monolayer MoSe2 on Ni(100) was studied in ML-r²SCAN+rVV10 with HSE06 band edges (remark: this method failed a lab check), where its Ec − EF at the interface equals 0.83 eV. the Cd(0001)–single-layer phosphorene interface was studied in ML-r²SCAN+rVV10 with HSE06 band edges (remark: this method failed a lab check), where its Ec − EF at the interface equals 0.28 eV. the Ir(111)–single-layer WSSe (S side down) interface was studied in ML-r²SCAN+rVV10 with HSE06 band edges (remark: this method failed a lab check), where its Ec − EF at the interface equals 0.75 eV. Within ML-r²SCAN+rVV10 with HSE06 band edges, the Al(100)–single-layer SnSe2 interface (remark: this method failed a lab check) is found to have an Ec − EF at the interface of 0.29 eV. the MoSi2(110)–single-layer antimonene interface was studied in ML-r²SCAN+rVV10 with HSE06 band edges (remark: this method failed a lab check), where its Ec − EF at the interface equals 0.72 eV. Within ML-r²SCAN+rVV10 with HSE06 band edges, the TaC(100)–single-layer SnO interface (remark: this method failed a lab check) is found to have an Ec − EF at the interface of 1.30 eV. monolayer BiOI on Au(111) was studied in ML-r²SCAN+rVV10 with HSE06 band edges (remark: this method failed a lab check), where its Ec − EF at the interface equals -0.23 eV. Within ML-r²SCAN+rVV10 with HSE06 band edges, the Ti3C2Cl2–single-layer BiOBr interface (remark: this method failed a lab check) is found to have an Ec − EF at the interface of -0.15 eV. monolayer HfSe2 on Ti(0001) was studied in ML-r²SCAN+rVV10 with HSE06 band edges (remark: this method failed a lab check), where its Ec − EF at the interface equals 0.32 eV. Within ML-r²SCAN+rVV10 with HSE06 band edges, the Au(110)–single-layer PdSe2 interface (remark: this method failed a lab check) is found to have an Ec − EF at the interface of 0.80 eV. Within ML-r²SCAN+rVV10 with HSE06 band edges, monolayer PdS2 on Rh(111) (remark: this method failed a lab check) is found to have an Ec − EF at the interface of 0.80 eV. Within ML-r²SCAN+rVV10 with HSE06 band edges, monolayer BiOCl on VN(100) (remark: this method failed a lab check) is found to have an Ec − EF at the interface of -0.39 eV. the Cu(110)–single-layer α-In2Se3 (octahedral In down) interface was studied in ML-r²SCAN+rVV10 with HSE06 band edges (remark: this method failed a lab check), where its Ec − EF at the interface equals -0.49 eV. the Cu3Au(111)–single-layer ZrNCl interface was studied in ML-r²SCAN+rVV10 with HSE06 band edges (remark: this method failed a lab check), where its Ec − EF at the interface equals 0.23 eV. Within ML-r²SCAN+rVV10 with HSE06 band edges, the NbC(100)–single-layer Bi2Se3 interface (remark: this method failed a lab check) is found to have an Ec − EF at the interface of -0.89 eV. Within ML-r²SCAN+rVV10 with HSE06 band edges, the Pd(100)–single-layer Bi2Se3 interface (remark: this method failed a lab check) is found to have an Ec − EF at the interface of -0.47 eV. monolayer SnO on Hf(0001) was studied in ML-r²SCAN+rVV10 with HSE06 band edges (remark: this method failed a lab check), where its Ec − EF at the interface equals 1.60 eV. Within ML-r²SCAN+rVV10 with HSE06 band edges, the PtTe2–single-layer MoSe2 interface (remark: this method failed a lab check) is found to have an Ec − EF at the interface of 0.62 eV. the Ni(111)–single-layer arsenene interface was studied in ML-r²SCAN+rVV10 with HSE06 band edges (remark: this method failed a lab check), where its Ec − EF at the interface equals 0.86 eV. Within ML-r²SCAN+rVV10 with HSE06 band edges, monolayer SnS on Pd(100) (remark: this method failed a lab check) is found to have an Ec − EF at the interface of 0.84 eV. the Ru(10-10)–single-layer α-In2Se3 (octahedral In down) interface was studied in ML-r²SCAN+rVV10 with HSE06 band edges (remark: this method failed a lab check), where its Ec − EF at the interface equals -0.04 eV. the Zn(10-10)–single-layer GaS interface was studied in ML-r²SCAN+rVV10 with HSE06 band edges (remark: this method failed a lab check), where its Ec − EF at the interface equals 0.74 eV. the Cu(100)–single-layer HfS2 interface was studied in ML-r²SCAN+rVV10 with HSE06 band edges (remark: this method failed a lab check), where its Ec − EF at the interface equals 0.29 eV. Within ML-r²SCAN+rVV10 with HSE06 band edges, the Au(100)–single-layer ZrS3 interface (remark: this method failed a lab check) is found to have an Ec − EF at the interface of 0.17 eV.